Properties predicted by machine learning for materials that may not exist (not simulated directly):

* LaPdGa in I41md: ML-r²SCAN vibrational Helmholtz energy A_vib at 1000 K -505 meV/atom
* C2 Mg1 O6 Ra1 in #150: ML-r²SCAN vibrational Helmholtz energy A_vib at 1000 K -167 meV/atom
* Cs1 Ga1 O4 Rb2 Zn1 in #12: ML-r²SCAN vibrational Helmholtz energy A_vib at 1000 K -363 meV/atom
* Br4 Ce1 Cs2 I2 in #1: ML-r2SCAN+rVV10 vibrational Helmholtz energy A_vib at 1000 K -624 meV/atom
* As2 Mn1 O6 in #15: ML-r2SCAN+U vibrational Helmholtz energy A_vib at 1000 K -212 meV/atom
* Ge1 O2 Se2 Sr2 in #11: ML-r2SCAN+rVV10 vibrational Helmholtz energy A_vib at 1000 K -367 meV/atom
* Au8 Cr4 In1 Mn1 in #216: ML-r²SCAN vibrational Helmholtz energy A_vib at 1000 K -496 meV/atom
* Al2 Mn1 S2 Se2 in #9: ML-r2SCAN+rVV10 vibrational Helmholtz energy A_vib at 1000 K -337 meV/atom
* O2 Pb1 Zn1 in #1: ML-r2SCAN+U vibrational Helmholtz energy A_vib at 1000 K -339 meV/atom
* Al1 Ba1 Cu1 O5 Tl1 in #100: ML-r²SCAN vibrational Helmholtz energy A_vib at 1000 K -262 meV/atom
* Mn2HfSnO6 in R3: ML-r²SCAN vibrational Helmholtz energy A_vib at 1000 K -234 meV/atom
* O2 Pb1 Rb2 in #60: ML-r²SCAN vibrational Helmholtz energy A_vib at 1000 K -449 meV/atom
* Ba2NiTi2O7 in C2/c: ML-r²SCAN vibrational Helmholtz energy A_vib at 1000 K -252 meV/atom
* Ge2 Pt1 Rb2 S2 in #12: ML-r2SCAN+rVV10 vibrational Helmholtz energy A_vib at 1000 K -454 meV/atom
* C5 Mg3 Rh2 Sc15 in #12: ML-r²SCAN vibrational Helmholtz energy A_vib at 1000 K -304 meV/atom
* K1 N2 Na1 O2 Ti2 in #4: ML-r²SCAN vibrational Helmholtz energy A_vib at 1000 K -237 meV/atom
* Al1 Ga6 La1 in #123: ML-r²SCAN vibrational Helmholtz energy A_vib at 1000 K -444 meV/atom
* Bi1 O3 Y1 in #62: ML-r²SCAN vibrational Helmholtz energy A_vib at 1000 K -295 meV/atom
* Al2 B6 Zr1 in #191: ML-r²SCAN vibrational Helmholtz energy A_vib at 1000 K -109 meV/atom
* Ba4CO6 in R-3c: ML-r²SCAN vibrational Helmholtz energy A_vib at 1000 K -303 meV/atom
* F6 Ga1 Pd1 Rb1 in #62: ML-r²SCAN vibrational Helmholtz energy A_vib at 1000 K -330 meV/atom
* CaNiP2O7 in P-1: ML-r2SCAN+U vibrational Helmholtz energy A_vib at 1000 K -152 meV/atom
* Li1 S2 Y1 in #59: ML-r²SCAN vibrational Helmholtz energy A_vib at 1000 K -338 meV/atom
* BaSrO2 in R-3m: ML-r2SCAN+rVV10 vibrational Helmholtz energy A_vib at 1000 K -369 meV/atom
* As6 Mg1 O24 Pt4 in #148: ML-r²SCAN vibrational Helmholtz energy A_vib at 1000 K -186 meV/atom
* SbPoS in Pmn21: ML-r²SCAN vibrational Helmholtz energy A_vib at 1000 K -511 meV/atom
* SrSeO4 (strontium selenate) in #88: ML-r²SCAN vibrational Helmholtz energy A_vib at 1000 K -235 meV/atom
* LaCuSbO4 in C2/c: ML-r²SCAN vibrational Helmholtz energy A_vib at 1000 K -279 meV/atom
* In5 La3 O12 in #230: ML-r²SCAN vibrational Helmholtz energy A_vib at 1000 K -270 meV/atom
* RbMg6Sn2BO2F20 in C2/m: ML-r²SCAN vibrational Helmholtz energy A_vib at 1000 K -239 meV/atom
* CaPb(CO3)2 in P21/c: ML-r²SCAN vibrational Helmholtz energy A_vib at 1000 K -193 meV/atom
* F6 Pd1 Zn1 in #148: ML-r²SCAN vibrational Helmholtz energy A_vib at 1000 K -262 meV/atom